Machine-learning estimates, not calculations

Task: estimate the ML-r2SCAN+rVV10 result for cubic HfMo<sub>2</sub>(111) on top of tetragonal Sn(101).
Answer: work of separation 3.7 J/m²

Task: estimate the ML-r2SCAN+rVV10 result for cubic Mo<sub>3</sub>Si(100) on top of tetragonal V<sub>5</sub>Si<sub>3</sub>(100).
Answer: work of separation 5.3 J/m²

Q: What does ML-r2SCAN+rVV10 give for hexagonal LaZn<sub>5</sub>(10-10) on top of cubic VIr<sub>3</sub>(100)?
A: The work of separation is 4.4 J/m².

Q: What does ML-r2SCAN+rVV10 give for tetragonal HfGeO<sub>4</sub>(112) on top of tetragonal YPO<sub>4</sub>(100)?
A: The work of separation is 1.7 J/m².

Task: estimate the ML-r2SCAN+rVV10 result for cubic Ni(100) on top of tetragonal W<sub>5</sub>Si<sub>3</sub>(110).
Answer: work of separation 5 J/m²

Task: estimate the ML-r2SCAN+rVV10 result for cubic CoSi(110) on top of orthorhombic ZrSi<sub>2</sub>(010).
Answer: work of separation 3.4 J/m²

Task: estimate the ML-r2SCAN+rVV10 result for Fm-3m NbC(100) on I4/mcm Zr2Ni(101).
Answer: work of separation 3.3 J/m²

Task: estimate the ML-r2SCAN+rVV10 result for tetragonal YSi<sub>2</sub>(001) on top of cubic CdS(110) (remark: this method failed a lab check: work of separation).
Answer: work of separation 0.8 J/m²

Task: estimate the ML-r2SCAN+rVV10 result for cubic ScAl<sub>3</sub>(100) on top of cubic LaTe(100).
Answer: work of separation 1.3 J/m²

Q: What does ML-r2SCAN+rVV10 give for the interface between Ta(110) and niobium monoxide-type NbO(110) (remark: this method has passed no lab check, and failed one on pairs that react)?
A: The work of separation is 3.9 J/m².

Task: estimate the ML-r2SCAN+rVV10 result for hexagonal Zr<sub>5</sub>Si<sub>3</sub>(0001) on top of rhombohedral KLuS<sub>2</sub>(0001) (remark: this method failed a lab check: work of separation).
Answer: work of separation 1 J/m²

Task: estimate the ML-r2SCAN+rVV10 result for cubic Y<sub>2</sub>C<sub>3</sub>(100) on top of tetragonal ZrAl<sub>3</sub>(001).
Answer: work of separation 2.3 J/m²

Q: What does ML-r2SCAN+rVV10 give for orthorhombic ZnSb(100) on top of cubic ZnS(110)?
A: The work of separation is 0.3 J/m².

Task: estimate the ML-r2SCAN+rVV10 result for cubic NdCd(111) on top of tetragonal In(110).
Answer: work of separation 1.9 J/m²

Task: estimate the ML-r2SCAN+rVV10 result for the interface between Pd(001) and YB-ended aluminium diboride-type YB<sub>2</sub>(11−21) (remark: this method has passed no lab check, and failed one on pairs that react).
Answer: work of separation 4 J/m²

Task: estimate the ML-r2SCAN+rVV10 result for cubic CoSi(100) on top of rhombohedral GeTe(11-20) (remark: this method failed a lab check: work of separation).
Answer: work of separation 1.5 J/m²